Estimates, from a fitted model

The standard ML-estimated formation energy of MoGe (#198) is -0.09 eV/atom.

The standard ML-estimated formation energy of Mg2Ir is -0.40 eV/atom.

The standard ML-estimated formation energy of Pd7S2 (#14) is -0.17 eV/atom.

The standard ML-estimated formation energy of Rb2ZnH4 is -0.26 eV/atom.

The standard ML-estimated formation energy of LaSBr is -2.53 eV/atom.